ML-r2SCAN+rVV10 with HSE06 band edges predicts that In-site Ge in ordered CuInTe1.5S0.5 in No. 5 (remark: further charges may be stable) has a transition level above valence band (+1/0) of 0.69 eV.
ML-r2SCAN+rVV10 with HSE06 band edges gives interstitial Cu in Bi4Cu3Th3 in No. 220 (remark: further charges may be stable) a transition level above valence band (+1/0) of 0.59 eV.
ML-r2SCAN+rVV10 with HSE06 band edges gives O-site F in Be3H3O12P2V in No. 14 (remark: further charges may be stable) a transition level above valence band (+1/0) of 2.40 eV.
ML-HSE06 gives Mg-site Pd in ordered Mg0.25Cd0.75Te in No. 38 (remark: further charges may be stable) a transition level above valence band (+1/0) of 0.07 eV.
ML-r2SCAN+rVV10 with HSE06 band edges predicts that Dy on Ac's site in AcCl3 in P63/m (remark: further charges may be stable; 4f levels left out) has a transition level above valence band (+1/0) of 0.95 eV.
ML-r2SCAN with HSE06 band edges predicts that a La antisite on the Al site in AlLa5S9 in No. 2 (remark: further charges may be stable) has a transition level above valence band (+1/0) of 0.53 eV.
ML-r2SCAN with HSE06 band edges predicts that Si on N's site in MgB9N in R-3m (remark: further charges may be stable) has a transition level above valence band (+1/0) of 1.13 eV.
ML-DD-RSH-CAM gives a Bi antisite on the In site in BiInNa2Se4 in No. 10 (remark: further charges may be stable) a transition level above valence band (+1/0) of 0.20 eV.
ML-r2SCAN with HSE06 band edges gives a missing Sm atom in double perovskite LiO6OsSm2 (remark: further charges may be stable; 4f levels left out) a transition level above valence band (+1/0) of 0.56 eV.
ML-r2SCAN with HSE06 band edges predicts that an Ac antisite on the Ba site in Ac2Al2BaO9Ti in No. 107 (remark: further charges may be stable) has a transition level above valence band (+1/0) of 3.71 eV.
ML-HSE06 gives a missing S atom in CsP4S13Sr2V in No. 16 (remark: further charges may be stable) a transition level above valence band (+1/0) of 0.38 eV.
ML-HSE06 gives Ga-site vanadium in ordered In0.25Ga0.75N in No. 8 (remark: further charges may be stable) a transition level above valence band (+1/0) of 1.71 eV.
ML-r2SCAN+rVV10 with HSE06 band edges predicts that Ge-site As in GeInLaTe4 in No. 4 (remark: further charges may be stable) has a transition level above valence band (+1/0) of 0.39 eV.
ML-DD-RSH-CAM gives a missing As atom in AlAs2 in No. 14 (remark: further charges may be stable) a transition level above valence band (+1/0) of 0.59 eV.
ML-HSE06 predicts that F vacancy in RbSrAlF6 in Imma (remark: further charges may be stable) has a transition level above valence band (+1/0) of 7.48 eV.
ML-DD-RSH-CAM predicts that a P antisite on the In site in ordered In0.5Ga0.5P in No. 122 (remark: further charges may be stable) has a transition level above valence band (+1/0) of 1.19 eV.